Surrogate-model predictions

[surrogate r2SCAN+rVV10] P63/mmc Ti2InN(0001) on P63mc ZnO(10-10) (remark: this method failed a lab check: work of separation): work of separation W_sep = 3.31 J/m^2